ML-r2SCAN+U and HSE06 predicts that Mn3Co2O4Cl2 in I4/mmm has a static dielectric constant of 11.1.
ML-r2SCAN+U gives Hg<sub>3</sub>In<sub>2</sub>O<sub>6</sub> in P6<sub>3</sub>/mcm a static dielectric constant of 8.9.
ML-r²SCAN gives Na<sub>2</sub>CdF<sub>4</sub> in Fd-3m a static dielectric constant of 5.05.
ML-r2SCAN+U and HSE06 gives Li<sub>3</sub>TiCl<sub>6</sub> in P2<sub>1</sub>/c a static dielectric constant of 12.1.
ML-HSE06 predicts that La<sub>3</sub>GaO<sub>6</sub> in Cmc2<sub>1</sub> has a static dielectric constant of 17.1.
ML-r2SCAN+U and HSE06 predicts that Rb2AgWF6 in Fm-3m, cubic has a static dielectric constant of 7.5.
ML-r2SCAN and r2SCAN+rVV10 predicts that Rb<sub>2</sub>LaBiTe<sub>4</sub> in P2/m has a static dielectric constant of 19.4.
ML-r2SCAN and r2SCAN+rVV10 gives Mg<sub>3</sub>Nb<sub>10</sub>Ga<sub>2</sub>Co<sub>15</sub>Bi<sub>15</sub> in Cc a static dielectric constant of 36.2.
ML-r2SCAN+U and HSE06 gives BaSr<sub>2</sub>Eu<sub>2</sub>P<sub>4</sub>O<sub>14</sub> in C2 a static dielectric constant of 10.6.
ML-HSE06 predicts that ordered In<sub>0.5</sub>Ga<sub>0.5</sub>AlO<sub>3</sub> in C2/m has a static dielectric constant of 9.6.
ML-HSE06 predicts that Ni<sub>3</sub>(AsO<sub>4</sub>)<sub>2</sub> in P-3m1 has a static dielectric constant of 8.1.
ML-r²SCAN gives CaGdTiTaO<sub>7</sub> in Imma a static dielectric constant of 102.
ML-r²SCAN gives Sr<sub>2</sub>YSbO<sub>6</sub> in C2/m a static dielectric constant of 17.7.
ML-r²SCAN predicts that Sr<sub>3</sub>Ga<sub>3</sub>VSi<sub>2</sub>O<sub>14</sub> in P321 has a static dielectric constant of 15.3.
ML-r2SCAN+D4 gives Sr<sub>4</sub>SnP<sub>4</sub>H<sub>4</sub>O<sub>5</sub> in P2<sub>1</sub> a static dielectric constant of 9.6.
ML-r²SCAN predicts that AlOF in R-3m has a static dielectric constant of 5.77.